Estimated by a model fitted to DFT

surrogate HSE06 predicts that P substituting for O with a single F atom replacing O as its nearest neighbour in monoclinic HfO2 [P21/c] (remark: shallow levels aren't counted) has a transition level above valence band (+4/+2) of 2.13 eV.